Q: What does ML-r²SCAN give for Hf$_4$SiGe$_7$ (space group I$\bar{4}$m2, tetragonal)?
A: The resistivity times mean free path along worst axis is 68 ×10⁻¹⁶ Ω m².

Task: estimate the ML-r²SCAN result for LaMnFeSi2 (space group I-4m2).
Answer: resistivity times mean free path along worst axis 91 ×10⁻¹⁶ Ω m²

Task: estimate the ML-r²SCAN result for Eu7YSi2Ge7Rh7 (space group P4/mmm).
Answer: resistivity times mean free path along worst axis 70 ×10⁻¹⁶ Ω m²

Task: estimate the ML-r²SCAN result for Y$_2$ScRhGa$_3$Si$_2$ (space group Amm2, orthorhombic).
Answer: resistivity times mean free path along worst axis 36.1 ×10⁻¹⁶ Ω m²

Q: What does ML-r²SCAN give for La$_2$Sc$_3$SnSe$_3$ (space group Pmmn, orthorhombic)?
A: The resistivity times mean free path along worst axis is 37.7 ×10⁻¹⁶ Ω m².

Task: estimate the ML-r²SCAN result for ZrTiCuIn (space group P4mm, tetragonal).
Answer: resistivity times mean free path along worst axis 34.3 ×10⁻¹⁶ Ω m²

Task: estimate the ML-r²SCAN result for Co$_3$B (space group Pnma, orthorhombic).
Answer: resistivity times mean free path along worst axis 15.6 ×10⁻¹⁶ Ω m²

Q: What does ML-r²SCAN give for CrPdAs (space group P-62m)?
A: The resistivity times mean free path along worst axis is 40.6 ×10⁻¹⁶ Ω m².

Task: estimate the ML-r²SCAN result for Y$_2$MgCu$_3$Ga$_4$ (space group P$\bar{4}$m2, tetragonal).
Answer: resistivity times mean free path along worst axis 15.8 ×10⁻¹⁶ Ω m²

Task: estimate the ML-r²SCAN result for Ta$_2$WRe$_2$ (space group P4/mbm, tetragonal).
Answer: resistivity times mean free path along worst axis 16.9 ×10⁻¹⁶ Ω m²

Task: estimate the ML-r²SCAN result for Ru$_5$Ni$_3$ (space group Cmmm, orthorhombic).
Answer: resistivity times mean free path along worst axis 9.8 ×10⁻¹⁶ Ω m²

Task: estimate the ML-r²SCAN result for LaMoPd$_5$Au$_7$Se$_{11}$ (space group P4/mmm, tetragonal).
Answer: resistivity times mean free path along worst axis 142 ×10⁻¹⁶ Ω m²

Q: What does ML-r²SCAN give for WCr$_{14}$Al (space group P4/mmm, tetragonal)?
A: The resistivity times mean free path along worst axis is 74 ×10⁻¹⁶ Ω m².

Q: What does ML-r²SCAN give for CuHgPd8Au (space group P-6m2)?
A: The resistivity times mean free path along worst axis is 11.1 ×10⁻¹⁶ Ω m².

Q: What does ML-r²SCAN give for Ca$_2$Pd$_2$Ge (space group Pma2, orthorhombic)?
A: The resistivity times mean free path along worst axis is 77 ×10⁻¹⁶ Ω m².

Task: estimate the ML-r²SCAN result for HoMn$_4$NiGeB (space group Cmcm, orthorhombic).
Answer: resistivity times mean free path along worst axis 44.3 ×10⁻¹⁶ Ω m²

Q: What does ML-r²SCAN give for MgIrAl$_{11}$ (space group C2/m, monoclinic)?
A: The resistivity times mean free path along worst axis is 15.8 ×10⁻¹⁶ Ω m².

Task: estimate the ML-r²SCAN result for Mg$_6$AlPd$_4$ (space group I422, tetragonal).
Answer: resistivity times mean free path along worst axis 16.9 ×10⁻¹⁶ Ω m²

Task: estimate the ML-r²SCAN result for La5MoAl2 (space group I4/mcm).
Answer: resistivity times mean free path along worst axis 30.2 ×10⁻¹⁶ Ω m²

Q: What does ML-r²SCAN give for HfMn$_9$Co$_2$GeC (space group Cmmm, orthorhombic)?
A: The resistivity times mean free path along worst axis is 48.0 ×10⁻¹⁶ Ω m².

Task: estimate the ML-r²SCAN result for Hf$_5$Ru$_4$Au (space group P4/mmm, tetragonal).
Answer: resistivity times mean free path along worst axis 34.2 ×10⁻¹⁶ Ω m²

Task: estimate the ML-r²SCAN result for Mg$_4$Zn$_3$Sb$_2$Au$_3$ (space group P$\bar{4}$m2, tetragonal).
Answer: resistivity times mean free path along worst axis 29.6 ×10⁻¹⁶ Ω m²

Q: What does ML-r²SCAN give for Sr6Rh2Ga (space group P-31m)?
A: The resistivity times mean free path along worst axis is 47.9 ×10⁻¹⁶ Ω m².

Q: What does ML-r²SCAN give for Ca2Au6Ge3 (space group P-62m)?
A: The resistivity times mean free path along worst axis is 25.5 ×10⁻¹⁶ Ω m².

Task: estimate the ML-r²SCAN result for Sb$_4$AgIn$_2$ (space group I4/mmm, tetragonal).
Answer: resistivity times mean free path along worst axis 18.8 ×10⁻¹⁶ Ω m²

Q: What does ML-r²SCAN give for CaHfZrNb$_3$Ga (space group P1, triclinic)?
A: The resistivity times mean free path along worst axis is 27.5 ×10⁻¹⁶ Ω m².

Task: estimate the ML-r²SCAN result for BaRhPt2 (space group R-3m).
Answer: resistivity times mean free path along worst axis 58 ×10⁻¹⁶ Ω m²

Task: estimate the ML-r²SCAN result for Zr$_5$ScPaGa$_4$Pt (space group P3m1, trigonal).
Answer: resistivity times mean free path along worst axis 38.9 ×10⁻¹⁶ Ω m²

Task: estimate the ML-r²SCAN result for MnPd$_8$Au$_2$ (space group C2/m, monoclinic).
Answer: resistivity times mean free path along worst axis 14.2 ×10⁻¹⁶ Ω m²

Task: estimate the ML-r²SCAN result for LaNiIn$_2$ (space group I4/mmm, tetragonal).
Answer: resistivity times mean free path along worst axis 23.7 ×10⁻¹⁶ Ω m²

Task: estimate the ML-r²SCAN result for LaY$_5$Zr$_4$ (space group P4/mmm, tetragonal).
Answer: resistivity times mean free path along worst axis 56 ×10⁻¹⁶ Ω m²

Q: What does ML-r²SCAN give for BrZr5Pt6 (space group C2/m)?
A: The resistivity times mean free path along worst axis is 52 ×10⁻¹⁶ Ω m².